# A fitted model's guesses for real and hypothetical materials (not simulated directly)

According to ML-r2SCAN, Fe15Co4Ge7N (P-31m) has an elastic constant (C12) of 123 GPa.

At the ML-r2SCAN level, Hf3TaC2N2 (R3m) shows an elastic constant (C12) of 147 GPa.

At the ML-r2SCAN level, LiCo5S8 (F-43m) shows an elastic constant (C12) of 72 GPa.

According to ML-r2SCAN, Ru5AuAl6 (Immm) has an elastic constant (C12) of 136 GPa.

According to ML-r²SCAN+U, CoTiTeO6 (P21/m) has an elastic constant (C12) of 122 GPa.

According to ML-r2SCAN, La3Co4Ge4 (Immm) has an elastic constant (C12) of 56 GPa.

At the ML-r²SCAN+rVV10 level, NiOsTe4 (P-3) shows an elastic constant (C12) of 39 GPa.

According to ML-r2SCAN, VCu2Ir3 (P4/mmm) has an elastic constant (C12) of 159 GPa.